None of the values below was calculated or measured; each is a machine-learned estimate of what the named method would yield. Some random noise has been added.

The ML-estimated r2SCAN prediction for the interfacial segregation energy (energy at the preferred interface site, taking the semiconductor interior as zero) of substitutional B on the Ge site sitting between the Sn film and the Ge(111) surface (remark: an idealized interface) is -0.3 eV.
We consider interstitial F placed at the Pt2Si-on-SiGe(110) interface (remark: an idealized interface), for which the ML-estimated r2SCAN segregation energy (energy change on moving the dopant from inside the semiconductor to its most stable interface site) is -0.1 eV.
With the ML-estimated r2SCAN+rVV10 functional, the interfacial work of separation (both surfaces relaxed, impurity retained by the one that binds it more strongly) for the Au(001)/Sc2O3(110) (bixbyite structure) interface with Mg impurities at 1.0e15 cm⁻² (remark: this method failed a lab check: a work of adhesion's change between two substrates) works out to about 1.9 J/m2.
Modelling the CuAu(101)/calcium hexaboride-type YB6(111) interface with a sheet density of 3.5e14 Cl atoms per cm² (remark: not checked against measurements) with ML-estimated r2SCAN, one finds that the relaxed separation work (lower of the values for leaving the impurity on the film or on the substrate) is 0.1 J/m².
Evaluating the complex binding energy (sum of the two neutral formation energies minus that of the neutral pair) for germanium containing substitutional Li on the Ge site and a single Ta interstitial as nearest neighbours with ML-estimated HSE06 gives 2.3 eV.
Within ML-estimated HSE06, the neutral-pair binding energy for the 1NN complex of substitutional F with substitutional Na in germanium comes to 3.0 eV.
With ML-estimated r2SCAN, the relaxed interfacial work of separation for V-ended cubic perovskite-type SrVO3(001) coated with Cd(0001), with 1.3e15 atoms/cm² of Cl at the boundary (remark: not checked against measurements) is about 0.7 J/m2.
Next is an interstitial Ru atom in the first coordination shell of the P_O substitutional defect in ZrO2, where ML-estimated HSE06 puts the neutral complex binding energy at 3.4 eV.
Here the relaxed separation work for NbB(111) (CrB structure) coated with Zn(0001), with N at a dose of 7.3e14 cm^-2 at the boundary (remark: not checked against measurements) is given by ML-estimated r2SCAN as about 1.1 J/m².
Within the ML-estimated HSE06 approximation, the binding energy (neutral pair relative to its separate neutral parts, positive if bound) for the Cd_Ti substitutional defect as a nearest neighbour of a single B atom replacing Sr in SrTiO3 (I4/mcm) takes the value 3.5 eV.
